Machine-learning estimates for possibly hypothetical materials:

Calculations on Y2IrCuN (space group P4/mmm) with ML-r²SCAN yield a highest plasma frequency ωp in any direction of 5.33 eV. Calculations on Sr2DyNbO6 (space group Fm-3m) with ML-r²SCAN (remark: 4f levels left out) yield an estimated rate of change of the minimum vertical gap with the natural logarithm of volume of -2.44 eV.